Compound & Symmetry & Theory & Poisson ratio \\
\hline
La-Zr-Zn-Ga compound La2ZrZn3Ga4 & P-4m2 & ML-DFT (r2SCAN) & 0.264 \\
yttrium nickel telluride (Y2NiTe) & Cmcm & ML-r²SCAN+rVV10 & 0.299 \\
strontium nickel gallium carbide (Sr2Ni2GaC) & Immm & ML-DFT (r2SCAN) & 0.300 \\
strontium manganese zinc phosphide (SrMnZnP) & P4/nmm & ML-r²SCAN+rVV10 & 0.313 \\
chromium cobalt boride (CrCo13B4) & P4/mmm & ML-DFT (r2SCAN) & 0.304 \\
Y6AlIn2 & P-62m & ML-DFT (r2SCAN) & 0.271 \\
Ca2GdZn2GaNi & P-62m & ML-DFT (r2SCAN) & 0.290 \\
titanium tin antimonide (Ti10Sn6Sb) & P-31m & ML-DFT (r2SCAN) & 0.266 \\
europium silver oxide (Eu5AgO6) & C2/m & ML-DFT (r2SCAN) & 0.313 \\
CaMgAl14 & Cm & ML-DFT (r2SCAN) & 0.320 \\
C24H20SiRb & I-42m & ML-r²SCAN+rVV10 & 0.305 \\
Y2Pt4ZnSi3 & P-4m2 & ML-DFT (r2SCAN) & 0.397 \\